Neither calculated nor measured, every value below is a machine-learned model's estimate of what the named method would find. Some random noise has been added.

ML-predicted HSE06 hybrid DFT binding energy (positive if they attract) (between neutral defects) for the Sn_Si–Pt_i pair in diamond cubic Si (Fd-3m): 0.3 eV.
The value we adopt for the ML-predicted HSE06 hybrid DFT binding energy (positive if they attract) (between neutral defects) of interstitial Hf next to interstitial Sc in diamond cubic Si (Fd-3m) is about 2.0 eV.
If ML-predicted HSE06 hybrid DFT is used for the P2V cluster in germanium with the Ni_i defect attached, the resulting interstitial detachment energy (cost of moving the added interstitial far from the cluster, all species neutral) is 3.8 eV.
For the cumulative binding energy for a single In3GeV defect in diamond cubic elemental silicon (Fd-3m) (remark: all defects neutral), the ML-predicted HSE06 hybrid DFT value is 5.69 eV.
For one Ni atom in an interstitial position bound to a dopant-vacancy complex of composition Sn4V in elemental silicon-I, ML-predicted HSE06 hybrid DFT gives the trap binding energy (last interstitial only, all species neutral, positive if trapped) as about 1.3 eV.
